Surrogate-model predictions

At the estimated r²SCAN+rVV10 level, cubic YH2 (111) on a cubic TiIr3 (100) substrate shows an interfacial work of separation of 3.33 J m-2.
According to estimated r²SCAN+rVV10, L12 Ni3Si (110) on an orthorhombic FeAl6 (001) substrate has an interfacial work of separation of 4.93 J m-2.
According to estimated r²SCAN+rVV10, tetragonal Mn2Au (001) on a cubic KBr (110) substrate (remark: this method failed a lab check: work of separation) has an interfacial work of separation of 0.45 J m-2.
According to estimated r²SCAN+rVV10, cubic CsF (110) on a tetragonal BaTiO3 (100) substrate has an interfacial work of separation of 0.88 J m-2.
According to estimated r²SCAN+rVV10, the Y (0001)/TiAl-terminated Ti3AlN (001) (antiperovskite type) interface (remark: this method has passed no lab check, and failed one on pairs that react) has an interfacial work of separation of 2.49 J m-2.
According to estimated r²SCAN+rVV10, the K (110)/NbN (001) (rock salt type) interface (remark: this method has passed no lab check, and failed one on pairs that react) has an interfacial work of separation of 0.65 J m-2.
According to estimated r²SCAN+rVV10, Fm-3m Cu(100) on Fm-3m Li3Sb(110) (remark: this method failed a lab check: work of separation) has an interfacial work of separation of 1.67 J m-2.
According to estimated r²SCAN+rVV10, Fm-3m Pt(111) on F-43m ZnSe(111)B (remark: this method failed a lab check: work of separation) has an interfacial work of separation of 1.44 J m-2.
At the estimated r²SCAN+rVV10 level, tetragonal Pd4S (110) on a rock-salt NiO (100) substrate (remark: this method failed a lab check: work of separation) shows an interfacial work of separation of 1.67 J m-2.
According to estimated r²SCAN+rVV10, MAX-phase Ti2AlN (0001) on a cubic CuBr (111)A substrate (remark: this method failed a lab check: work of separation) has an interfacial work of separation of 2.46 J m-2.
At the estimated r²SCAN+rVV10 level, monoclinic SrNb2O6 (010) on an orthorhombic BaB2Se6 (001) substrate shows an interfacial work of separation of 0.42 J m-2.
According to estimated r²SCAN+rVV10, Pm-3n W(110) on Pm-3n Mo3Ge(110) has an interfacial work of separation of 6.86 J m-2.
At the estimated r²SCAN+rVV10 level, P-6m2 NbN(10-10) on Pm-3m KMgF3(110) (remark: this method failed a lab check: work of separation) shows an interfacial work of separation of 0.55 J m-2.
At the estimated r²SCAN+rVV10 level, hexagonal MnSb (10-10) on a tetragonal AgInS2 (110) substrate (remark: this method failed a lab check: work of separation) shows an interfacial work of separation of 1.18 J m-2.
According to estimated r²SCAN+rVV10, hexagonal Sr (0001) on a trigonal BaMg2Sb2 (0001) substrate (remark: this method failed a lab check: work of separation) has an interfacial work of separation of 0.9 J m-2.
At the estimated r²SCAN+rVV10 level, rhombohedral NiS (11-20) on a β′-NbRu (101) substrate shows an interfacial work of separation of 3.21 J m-2.